Machine-learning estimates, not calculations

We ran ML-HSE06 on Cl on Sb's site next to Ga on Sb's site in zinc-blende GaSb and found that its binding energy in the neutral charge state is 1.46 eV. When the B_Hf-Ti_Hf complex in HfZrO4 in Pc (an ordered alloy) is calculated with ML-HSE06, the reaction energy gain for B_Hf(-2) + Ti_Hf(-2) → B_Hf–Ti_Hf(-4) is -0.14 eV. We ran ML-predicted HSE06 on substitutional P on the O site adjacent to an empty Si lattice site in alpha-quartz SiO2 in P3221 and found that its binding energy (positive if they attract) (P_O(+3) + v_Si(0) → P_O–v_Si(+3)) is 11.7 eV. We ran ML-HSE06 on Cu on the Zn site next to Re on the Zn site in wurtzite ZnO and found that its neutral complex dissociation energy is 0.63 eV. We ran ML-predicted HSE06 on the nearest-neighbour configuration of the B_Hf substitutional defect and one Al atom in place of a host Hf atom in o-HfO2 in Pca21 and found that its binding energy for Al_Hf(0) + B_Hf(+1) → Al_Hf–B_Hf(+1) is 1.33 eV. When Na on C's site next to P on C's site in diamond is calculated with ML-predicted HSE06, the binding energy for Na_C(-2) + P_C(+1) → Na_C–P_C(-1) is 2.98 eV. When Sr on Al's site next to interstitial Cu in alpha-Al2O3 in R-3c is calculated with surrogate HSE06, the pair binding energy at total charge -2 is 0.32 eV. When Sn in place of one La atom beside an In_La substitution in rhombohedral LaAlO3 in R-3c is calculated with ML-HSE06, the binding energy (positive if they attract) (Fermi level at the conduction band's bottom) is 0.11 eV. When the first-neighbour pair formed by an interstitial C atom and F substituting for O in bixbyite In2O3 is calculated with ML-predicted HSE06, the binding energy at E_F = mid-gap is -1.35 eV. We ran surrogate HSE06 on the nearest-neighbour configuration of Cl on the O sublattice and Te substituting for O in monoclinic ZrO2 and found that its stabilization energy of the pair in Cl_O(+1) + Te_O(+4) → Cl_O–Te_O(+5) is 0.19 eV. We ran ML-predicted HSE06 on a complex of lithium in place of one magnesium atom and a copper interstitial in rock-salt MgO and found that its binding energy (positive if they attract) (Li_Mg(-1) + Cu_i(+1) → Li_Mg–Cu_i(0)) is 0.95 eV. When the Ni_Ge-W_Ge complex in quartz-type GeO2 is calculated with ML-estimated HSE06, the reaction energy gain for Ni_Ge(0) + W_Ge(+2) → Ni_Ge–W_Ge(+2) is 0.32 eV. When Ge substituting for Be as a nearest neighbour of the Si_Be substitutional defect in wurtzite BeO in P63mc is calculated with surrogate HSE06, the energy gain upon Ge_Be(-2) + Si_Be(0) → Ge_Be–Si_Be(-2) is 1.63 eV. We ran ML-HSE06 on a nearest-neighbor pair of an extra, interstitial iron atom and phosphorus on the aluminum site in wurtzite AlN in P63mc and found that its binding energy (attraction positive) for P_Al(+2) + Fe_i(+2) → P_Al–Fe_i(+4) is -1.87 eV. We ran surrogate HSE06 on interstitial Cl paired with interstitial H at nearest-neighbour distance in diamond cubic Si in Fd-3m and found that its binding energy when E_F lies at the valence band's top is 0.13 eV. When a complex of a single Ta atom replacing Si and the Sn_Si substitutional defect at nearest-neighbour separation in β-Si3N4 is calculated with ML-HSE06, the neutral binding energy is 0.16 eV. When a vacancy of As next to interstitial Li in zinc-blende GaAs is calculated with surrogate HSE06, the defect-pair binding energy for v_As(-1) + Li_i(+1) + 2 e⁻ → v_As–Li_i(-2) is 0.98 eV. When Hf substituting for La beside a Fe_La substitution in hexagonal La2O3 is calculated with ML-predicted HSE06, the pair binding energy for a Fermi level at mid-gap is 0.27 eV. When a complex of a Sr atom occupying a Ge site and an O interstitial in diamond-cubic Ge is calculated with ML-estimated HSE06, the stabilization energy of the pair in Sr_Ge(-2) + O_i(0) → Sr_Ge–O_i(-2) is 0.34 eV. We ran ML-estimated HSE06 on the first-neighbour pair formed by an extra Fe atom between lattice sites and an extra Na atom between lattice sites in wurtzite GaN in P63mc and found that its energy lowering upon pairing, Fe_i(+1) + Na_i(+1) → Fe_i–Na_i(+2) is -0.29 eV. We ran estimated HSE06 on substitutional Fe on the Ga sublattice beside C in place of one O atom in β-Ga2O3 and found that its pair binding energy (C_O(0) + Fe_Ga(0) → C_O–Fe_Ga(0)) is 0.02 eV. When one Co atom in an interstitial position as a nearest neighbour of Y occupying one Zn site in zinc-blende ZnS is calculated with surrogate HSE06, the binding energy with pair and constituents neutral is 1.06 eV. When the Sr_B-W_B complex in cubic BN is calculated with ML-estimated HSE06, the binding energy, neutral complex from neutral partners is 4.03 eV. We ran ML-predicted HSE06 on an empty C lattice site and F on the Si sublattice on neighbouring sites in 4H-SiC and found that its reaction energy gain for F_Si(-1) + v_C(-1) → F_Si–v_C(-2) is 3.69 eV. When a C interstitial beside a Be atom at an interstitial site in zinc-blende SiGe (an ordered alloy) is calculated with surrogate HSE06, the binding energy (Fermi level at mid-gap) is 1.83 eV. We ran estimated HSE06 on substitutional titanium on the tungsten sublattice beside tantalum at a tungsten site in 2H-WSe2 in P63/mmc and found that its equilibrium binding energy at the valence band's top is 0.09 eV. We ran surrogate HSE06 on a Cu_i interstitial paired with interstitial F in rutile (TiO2) and found that its charge-conserving binding energy for Cu_i(0) + F_i(-1) → Cu_i–F_i(-1) is 0.21 eV. We ran ML-predicted HSE06 on substitutional I on the S site immediately neighbouring Nb occupying one W site in 2H-WS2 and found that its binding energy when E_F lies at mid-gap is 0.62 eV. When a nearest-neighbor pair of a missing As atom and As substituting for B in zinc-blende BAs is calculated with estimated HSE06, the energy lowering upon pairing, As_B(0) + v_As(-1) → As_B–v_As(-1) is 2.92 eV.